# Predictions of a model fitted to DFT for materials that may not exist

ML-r2SCAN+rVV10 with HSE06 band edges run on monolayer MoSi2N4 on Sc(0001) (remark: this method failed a lab check) finished: electron Schottky barrier = -0.2 eV
ML-r2SCAN+rVV10 with HSE06 band edges run on monolayer ZrNCl on Td-WTe2 (remark: this method failed a lab check) finished: electron Schottky barrier = 0.2 eV
ML-r2SCAN+rVV10 with HSE06 band edges run on monolayer InSe on Sb(0001) (remark: this method failed a lab check) finished: electron Schottky barrier = 0.4 eV
ML-r2SCAN+rVV10 with HSE06 band edges run on monolayer α-In2Se3 (octahedral In down)/Ti (11-20) interface (remark: this method failed a lab check) finished: electron Schottky barrier = 0.0 eV
ML-r2SCAN+rVV10 with HSE06 band edges run on monolayer ZrSe3/PtTe interface (remark: this method failed a lab check) finished: electron Schottky barrier = 0.4 eV
ML-r2SCAN+rVV10 with HSE06 band edges run on monolayer HfSe2/TiN (100) interface (remark: this method failed a lab check) finished: electron Schottky barrier = 0.1 eV
ML-r2SCAN+rVV10 with HSE06 band edges run on monolayer ZrS2/HfSiS interface (remark: this method failed a lab check) finished: electron Schottky barrier = 0.3 eV
ML-r2SCAN+rVV10 with HSE06 band edges run on monolayer SnSe on graphite (remark: this method failed a lab check) finished: electron Schottky barrier = 1.3 eV